Values estimated by a neural network for real and hypothetical materials (not simulated directly)

Task: estimate the ML-r2SCAN+rVV10 with HSE06 band edges result for a Pt atom occupying an In lattice site ($\mathrm{Pt_{In}}$) in In$_{2}$Ba$_{4}$Te$_{2}$Se$_{5}$ (P4/mbm, No. 127) (Δμ at the growth limit of lowest defect ΔH$_{f}$) (remark: further charges may be stable).
Answer: formation energy with Fermi level at valence band top (charge 0) 1.63 eV

Q: What does ML-r2SCAN+rVV10 give for BeHgSe$_{2}$ (P$\bar{4}$m2, No. 115)?
A: The distance to the next conduction band is 1.92 eV.

Q: What does ML-DFT (r2SCAN) give for a neutral O vacancy ($\mathrm{V_{O}}$) in RuGaO$_{4}$ (P2$_{1}$/c, No. 14) (under oxygen-rich conditions)?
A: The unrelaxed formation energy is 3.71 eV.

Task: estimate the ML-r2SCAN+rVV10 result for SnO$_{2}$(100) with a LaTaO$_{4}$(001) overlayer, fit 2.
Answer: shortest distance across 2.03 Å